ML estimates for known or invented materials (not calculations):

tetragonal La2Ca2Co intermetallic [No. 123] / ML-r2SCAN meta-GGA / energy width ΔE of the hyperbolic window: 0.00 eV
Sc2S3 [Cm] / ML-r²SCAN+rVV10 / electron effective mass for density of states calculations: 1.2 m_0
triclinic VIn3As2O12 [No. 2] / ML-HSE06 hybrid DFT / predicted minimum vertical gap between the valence and conduction bands: 3.6 eV
tetragonal Ca2OTe [No. 129] / ML-r²SCAN+rVV10 / Debye temperature from the first moment of the phonon density of states: 401 K
trigonal ordered Rb0.5Na0.5PbBi [No. 156] / ML-r²SCAN shifted to the HSE06 gap + spin-orbit coupling / direct absorption edge (α = 10 μm⁻¹): 0.9 eV
tetragonal potassium strontium chloride KSr2Cl5 [No. 140] / ML-r²SCAN+rVV10 / E_ZPE: 25 meV atom⁻¹
Cr5NbPt6 [Cmmm] / ML-r2SCAN meta-GGA / DOS(E_F) (with SOC): 0.55 per eV per atom
orthorhombic vanadium carbide V2C [No. 62] / ML-r2SCAN meta-GGA / Pugh's ratio B/G: 1.8
monoclinic ordered Rb2CaSn0.5Ge0.5O4 [No. 3], evaluated at temperature T = 300 K / ML-r2SCAN meta-GGA / lattice thermal conductivity including grain-boundary scattering (100 nm grains): 1.3 W m⁻¹ K⁻¹
YErSc2V2Sn8 [P3m1] / ML-r2SCAN meta-GGA / energy of the lowest plasmon mode: 15 eV
triclinic BaAg2SiSeO3 [No. 1] / ML-r²SCAN and r²SCAN+rVV10 / highest polar LO phonon frequency: 928 1/cm
YNi2Al2 [I4/mmm] / ML-r2SCAN meta-GGA / interband ε_2 at 2 eV: 11
monoclinic ScGa2SnS2F9 [No. 4] / ML-r2SCAN meta-GGA / electron effective mass including polaronic renormalisation: 2.1 m_0
trigonal rubidium tin antimonide RbSnSb [No. 156] / ML-HSE06 hybrid DFT / predicted minimum vertical gap between the valence and conduction bands: 0.9 eV
Ge0.9375Si0.0625–Ga0.875Al0.125As heterointerface grown on Si0.0625Ge0.9375(110) / ML-HSE06 + spin-orbit coupling / predicted E_g(Al0.125Ga0.875As): 1.5 eV
cubic ordered Li2Hf0.5Zr0.5BeSe4 [No. 198] / ML-r2SCAN meta-GGA / E(VB) − E(VB−1): 0.00 eV